| formula | symmetry | system | method | remark | result |
|---|---|---|---|---|---|
| AgCd2GaSe4 | I-42m | In on Cd's site, in the growth that favours it most | ML-r²SCAN+rVV10 with HSE06 band edges | further charges may be stable | formation energy with Fermi level in mid gap 0.01 eV |
| Pb₂ZrTiO₆ | R3m, No. 160 | substitutional Sn impurity at the Pb site, optimal growth conditions for forming the defect | ML-r²SCAN with HSE06 band edges | further charges may be stable | formation energy with Fermi level in mid gap 1.05 eV |
| RbLuPo₂ | R3̄m, No. 166 | Po vacancy, optimal growth conditions for forming the defect | ML-r²SCAN with HSE06 band edges | further charges may be stable | formation energy with Fermi level in mid gap 1.02 eV |
| SrMg(AsO₄)Cl | C2/c, No. 15 | Mg vacancy, optimal growth conditions for forming the defect | ML-r²SCAN with HSE06 band edges | further charges may be stable | formation energy with Fermi level in mid gap 2.32 eV |
| Zr9Te3W3O29 | P1 | Cl on O's site | an ML model of the study of a defect (r²SCAN+rVV10, against HSE06's band edges) | further charges may be stable | defect's formation energy in mid-gap, under the growth that favours it 2.12 eV |
| GaAlO₃ | R32, No. 155 | substitutional Cu impurity at the Ga site, optimal growth conditions for forming the defect | ML-r²SCAN with HSE06 band edges | further charges may be stable | formation energy with Fermi level in mid gap 0.72 eV |
| BaCu₂GeS₄ | P3₁21, No. 152 | substitutional Nd impurity at the Cu site, optimal growth conditions for forming the defect | ML-r²SCAN with HSE06 band edges | further charges may be stable | formation energy with Fermi level in mid gap 3.15 eV |
| Rh2O3(II)-type In₂O₃ | - | substitutional Al impurity at the In site, optimal growth conditions for forming the defect | ML-r²SCAN with HSE06 band edges | further charges may be stable | formation energy with Fermi level in mid gap 0.79 eV |